Surrogate-model predictions

formula	case	functional	result
wurtzite gallium nitride	germanium dopant on a gallium site neighboring interstitial vanadium	estimated HSE06	binding energy (positive if they attract) (Ge_Ga(+1) + vanadium_i(+2) → Ge_Ga–vanadium_i(+3)) -0.97 eV
β-Ga2O3	interstitial Fe atom with one Zn atom in place of a host Ga atom as its nearest neighbour	ML-predicted HSE06	reaction energy gain for Zn_Ga(0) + Fe_i(+2) → Zn_Ga–Fe_i(+2) 0.61 eV
silicon	Au_Si-Mg_Si pair	ML-predicted HSE06	neutral binding energy 2.08 eV
theta-Al2O3	Cl interstitial and a single I atom replacing O on neighbouring sites	estimated HSE06	fixed-charge binding energy (q = +2) 0 eV